A fitted model's guesses for possibly hypothetical materials (not calculations).

1. Sr4P2O(001)/RbLaSe2(10-14) stack: ML-r2SCAN+rVV10 with HSE06 band edges valence band offset Ev(film) − Ev(substrate) 1.06 eV
2. trigonal Si3N4(10-10)/CaHI(001) stack: ML-r2SCAN+rVV10 with HSE06 band edges valence band offset Ev(film) − Ev(substrate) 0.39 eV
3. Cu2GeS3(010)/LaOCl(001) stack: ML-r2SCAN+rVV10 with HSE06 band edges valence band offset Ev(film) − Ev(substrate) 2.47 eV
4. P3121 Te(10-10) on P42/mnm SnO2(100): ML-r2SCAN+rVV10 with HSE06 band edges valence band offset Ev(film) − Ev(substrate) 3.40 eV
5. Ca2SiO4(010)/trigonal Si3N4(10-10) stack, coincidence cell 2: ML-r2SCAN+rVV10 with HSE06 band edges valence band offset Ev(film) − Ev(substrate) -1.39 eV
6. P3121 GaPO4(0001) on I4/mmm Ba2ZrO4(001): ML-r2SCAN+rVV10 with HSE06 band edges valence band offset Ev(film) − Ev(substrate) -1.59 eV
7. MgI2(0001)/TiP2S6(110) stack: ML-r2SCAN+rVV10 with HSE06 band edges valence band offset Ev(film) − Ev(substrate) 0.31 eV
8. LiC(011)/NaLuS2(10-14) stack: ML-r2SCAN+rVV10 with HSE06 band edges valence band offset Ev(film) − Ev(substrate) -1.50 eV
9. NaBr(110)/Zr3GeO8(001) stack: ML-r2SCAN+rVV10 with HSE06 band edges valence band offset Ev(film) − Ev(substrate) 0.99 eV
10. GeSe(100)/PtP2(100) stack: ML-r2SCAN+rVV10 with HSE06 band edges valence band offset Ev(film) − Ev(substrate) 0.10 eV
11. K2Se3(110)/Si(111) stack: ML-r2SCAN+rVV10 with HSE06 band edges valence band offset Ev(film) − Ev(substrate) -0.50 eV
12. Fd-3m Ge(100) on C2/c Ta2O5(110): ML-r2SCAN+rVV10 with HSE06 band edges valence band offset Ev(film) − Ev(substrate) 3.65 eV
13. tetragonal GeO2(110)/LiCoO2(10-14) stack, coincidence cell 2: ML-r2SCAN+rVV10 with HSE06 band edges valence band offset Ev(film) − Ev(substrate) -1.63 eV
14. cubic ZnS(110)/AgI(110) stack: ML-r2SCAN+rVV10 with HSE06 band edges valence band offset Ev(film) − Ev(substrate) -0.59 eV
15. NaMgAs(001)/BaSnO3(110) stack: ML-r2SCAN+rVV10 with HSE06 band edges valence band offset Ev(film) − Ev(substrate) 2.92 eV
16. Rb2S3(100)/LaTaO4(001) stack: ML-r2SCAN+rVV10 with HSE06 band edges valence band offset Ev(film) − Ev(substrate) 2.30 eV
17. LiTa3O8(110)/SeO2(100) stack: ML-r2SCAN+rVV10 with HSE06 band edges valence band offset Ev(film) − Ev(substrate) 0.20 eV
18. Ba2TiSi2O8(100)/GaAs(110) stack: ML-r2SCAN+rVV10 with HSE06 band edges valence band offset Ev(film) − Ev(substrate) -4.22 eV
19. PbTe(110)/tetragonal BaTiO3(110) stack: ML-r2SCAN+rVV10 with HSE06 band edges valence band offset Ev(film) − Ev(substrate) 2.62 eV
20. BaTiF6(01-12)/Si(100) stack, coincidence cell 3: ML-r2SCAN+rVV10 with HSE06 band edges valence band offset Ev(film) − Ev(substrate) -5.77 eV
21. BaCu2S2(100)/trigonal La2O3(0001) stack: ML-r2SCAN+rVV10 with HSE06 band edges valence band offset Ev(film) − Ev(substrate) 2.14 eV
22. Cs2P3(001)/CdAs2(110) stack: ML-r2SCAN+rVV10 with HSE06 band edges valence band offset Ev(film) − Ev(substrate) 0.48 eV
23. AlGaN2(010) [wurtzite (10-10)]/AgScSe2(10-14) stack: ML-r2SCAN+rVV10 with HSE06 band edges valence band offset Ev(film) − Ev(substrate) -1.76 eV
24. BaSrTi2O6(100) [perovskite (110)]/Bi2S3(100) stack: ML-r2SCAN+rVV10 with HSE06 band edges valence band offset Ev(film) − Ev(substrate) -1.25 eV